## YLa3Ru (space group Pmmm)
ML-DFT-r2SCAN results
plasma frequency: 2.61 eV

## HfPo (space group P4/nmm, #129)
ML-DFT-r2SCAN results
plasma frequency: 2.47 eV

## AlCoHf (space group P-62m, #189)
ML-DFT-r2SCAN results
plasma frequency: 2.61 eV

## RhMnCs2H6 (space group P-3m1, #164)
ML-DFT-r2SCAN results
plasma frequency: 1.05 eV

## SrCu2Zn3 (space group Cmcm)
ML-DFT-r2SCAN results
plasma frequency: 4.36 eV

## Ga3Se4 (space group P63/m, #176)
ML-DFT-r2SCAN results
plasma energy in r2SCAN: 2.44 eV

## Mg4Au (space group Immm)
ML-DFT-r2SCAN results
plasma frequency: 6.51 eV

## VNi4Rh (space group F-43m, #216)
ML-DFT-r2SCAN results
plasma frequency: 3.25 eV